ML-r2SCAN meta-GGA gives Hf2PdY (Cmcm) an unscreened intraband plasma energy of 2.92 eV.
ML-r2SCAN meta-GGA gives B2CNNi2Ti2 (P-4) an unscreened intraband plasma energy of 3.44 eV.
ML-r²SCAN+rVV10 gives silver antimony disulfide (AgSbS2) (R-3m) an unscreened intraband plasma energy of 1.44 eV.
ML-r2SCAN meta-GGA gives SrCa2Au3 (Cmmm) an unscreened intraband plasma energy of 5.91 eV.
ML-r2SCAN meta-GGA predicts that B2Sc3Zr (Fmm2) has an unscreened intraband plasma energy of 2.56 eV.
ML-r2SCAN meta-GGA predicts that CoLaMg4 (Pmma) has an unscreened intraband plasma energy of 3.04 eV.
ML-r2SCAN meta-GGA gives AgCe2S4 (Fdd2) an unscreened intraband plasma energy of 0.93 eV.
ML-r²SCAN+rVV10 gives LaSrZn3 (Cmcm) an unscreened intraband plasma energy of 3.17 eV.
ML-r²SCAN+rVV10 predicts that CaLa3Zn4 (Pm-3m) has an unscreened intraband plasma energy of 3.74 eV.
ML-r²SCAN+U predicts that AlNi2O4 (Fd-3m) has an unscreened intraband plasma energy of 2.02 eV.
ML-r2SCAN meta-GGA predicts that Ti4Rh5Cu (P4/mmm) has an unscreened intraband plasma energy of 3.73 eV.
ML-r2SCAN meta-GGA predicts that Co3Sb2 (Ibam) has an unscreened intraband plasma energy of 2.84 eV.
ML-r2SCAN meta-GGA gives Mg2Ni2Y (P4/mbm) an unscreened intraband plasma energy of 3.86 eV.
ML-r2SCAN meta-GGA gives AlCaPd4 (I4/mmm) an unscreened intraband plasma energy of 4.25 eV.
ML-r2SCAN meta-GGA gives Al2BaSi2Zn (I4/mmm) an unscreened intraband plasma energy of 4.66 eV.
ML-r²SCAN+rVV10 predicts that Sc4COS2 (P2/m) has an unscreened intraband plasma energy of 3.96 eV.